Machine-learning estimates, not calculations

Task: estimate the estimated HSE06 result for the nearest-neighbour configuration of In occupying one B site and C at an interstitial site in bulk hexagonal BN (remark: shallow levels aren't counted).
Answer: +2/+1 thermodynamic level below the CBM 4.9 eV

Task: estimate the ML-predicted HSE06 result for one P atom in place of a host Ga atom immediately neighbouring the Ti-on-Zn substitution in crystalline InGaZnO4, with Ga and Zn ordered in rows (remark: shallow levels aren't counted).
Answer: +4/+2 level below the conduction band minimum 0.69 eV